Estimated by a model fitted to DFT

compound  symmetry  system  method  result
monoclinic hafnium(IV) oxide  P2_1/c  nearest-neighbor Ti_Hf–Nb_Hf pair  estimated DFT-HSE06  binding energy of the complex (energy released on pairing) for neutral defects 0.35 eV
4H-carborundum  P6_3mc  nearest-neighbor In_Si–Al_Si pair  ML-DFT-HSE06  binding energy of the complex (energy released on pairing) for p-type limit, EF = Ev 0.32 eV
monoclinic gallium sesquioxide  -  nearest-neighbor Ge_Ga–C_O pair  ML-estimated DFT-HSE06  binding energy of the complex (energy released on pairing) for C_O^{-} + Ge_Ga^{+} ⇌ (C_O-Ge_Ga)^{0} 0.9 eV
diamond cubic elemental silicon  Fd-3m  nearest-neighbor Na_i–Ag_Si pair  surrogate DFT-HSE06  binding energy of the complex (energy released on pairing) for Ag_Si^{2-} + Na_i^{+} + e⁻ ⇌ (Ag_Si-Na_i)^{2-} 1.14 eV
monoclinic zirconium(IV) oxide  -  nearest-neighbor W_Zr–Mg_Zr pair  ML-estimated DFT-HSE06  binding energy of the complex (energy released on pairing) for Mg_Zr^{2-} + W_Zr^{-} ⇌ (Mg_Zr-W_Zr)^{3-} -0.25 eV